Throughout this document, values are a machine-learned model's estimates of what the named functional would produce, not calculations or measurements. Some random noise has been added.

Based on ML-predicted r2SCAN+rVV10, the work of separation (relaxed separated slabs minus the joined interface, per unit area, with the impurity on its preferred side) for Ni(001)/TiO2(110) (rutile structure) with chlorine at an areal density of 6.5 nm^-2 between film and substrate (remark: this method failed a lab check: a work of adhesion's change between two substrates) is estimated at 0.4 J/m2.
With ML-predicted r2SCAN, the relaxed film-substrate work of separation for CuAu(101) in contact with LaAlO3(10-10) (rhombohedral perovskite structure) across an interface containing 0.62 ML of carbon (remark: not checked against measurements) is 0.5 J/m2.
The table lists the ML-predicted r2SCAN+rVV10 work of separation (relaxed, with the impurity staying on whichever surface gives the lower energy) for the Rh(111)/Ta-terminated TaN(0001) (tungsten carbide structure) interface after the addition of fluorine at a coverage of 2/3 ML (remark: this method has passed no lab check, and failed one on pairs that react) as about 0.6 J/m2.
The impurity-modified work of separation obtained with ML-predicted r2SCAN+rVV10 for Cd(0001) deposited over fluorine at 0.53 monolayer coverage on SnO(001) (litharge structure) (remark: this method failed a lab check: a work of adhesion's change between two substrates) is about 0.6 J/m2.
The ML-predicted r2SCAN data give the work of separation (relaxed separated slabs minus the joined interface, per unit area, with the impurity on its preferred side) for a film of Ag(111) on Ta-terminated TaB2(0001) (aluminium diboride structure) with 5.2e14 titanium atoms per square centimetre at the interface (remark: not checked against measurements) as 2.8 J/m2.
In the ML-predicted r2SCAN+rVV10 description of Cu(111)/RhSi(001) (FeSi structure) with chlorine at 1/4 monolayer coverage between film and substrate (remark: this method has passed no lab check, and failed one on pairs that react), the relaxed work of separation (cost per unit area of detaching the film, with the impurity on the more favourable face) is about 0.8 J/m2.
Note that the ML-predicted r2SCAN relaxed adhesion energy (work per area to split the interface, minimized over which surface keeps the impurity) for In(101) on YF3(111) (β-YF3 structure) with 8.4 atoms/nm² of sulfur where the two meet (remark: not checked against measurements) is 0.36 J/m2.
For the work of separation (relaxed separated slabs minus the joined interface, per unit area, with the impurity on its preferred side) of Sn(100)/TiSi(210) (FeB structure) with nitrogen at a coverage of 1/4 ML between film and substrate (remark: not checked against measurements), ML-predicted r2SCAN yields 0.94 J/m2.
The table lists the ML-predicted r2SCAN relaxed work of separation (cost per unit area of detaching the film, with the impurity on the more favourable face) for B-terminated HfB2(0001) (aluminium diboride structure) covered first with aluminum at an areal density of 5.9 nm^-2 and then with Cd(0001) (remark: not checked against measurements) as 1.25 J/m2.
Estimated interfacial work of separation (both surfaces relaxed, impurity retained by the one that binds it more strongly) for the Ir(111)/B-terminated TiB2(0001) (aluminium diboride structure) interface with 1/3 ML of manganese (remark: this method has passed no lab check, and failed one on pairs that react) (ML-predicted r2SCAN+rVV10): 4.2 J/m2.
